Machine-learning estimates for materials that may not exist

With ML-r2SCAN, we obtain for MgZrAg in P4/nmm an elastic constant C$_{33}$ of 99 GPa.

Calculations on Rh$_{3}$As$_{2}$Ir$_{2}$ in R-3m with ML-r2SCAN yield an elastic constant C$_{33}$ of 367 GPa.

With ML-r2SCAN, we obtain for Bi$_{2}$ON in R-3m an elastic constant C$_{33}$ of 165 GPa.

With ML-r2SCAN+rVV10, we obtain for SrCaHfHgTe$_{5}$ in P2$_{1}$2$_{1}$2$_{1}$ an elastic constant C$_{33}$ of 53 GPa.

Calculations on NbCo$_{3}$Fe$_{2}$ in P4/mmm with ML-r2SCAN yield an elastic constant C$_{33}$ of 292 GPa.

Calculations on Ti4GaBO2 in P-6m2 with ML-r2SCAN yield an elastic constant C$_{33}$ of 320 GPa.

Calculations on C$_{8}$H$_{4}$N$_{2}$ in I-42m with ML-r2SCAN+rVV10 yield an elastic constant C$_{33}$ of 29 GPa.

Calculations on Pd$_{3}$SbS$_{5}$ in P2$_{1}$2$_{1}$2$_{1}$ with ML-r2SCAN yield an elastic constant C$_{33}$ of 114 GPa.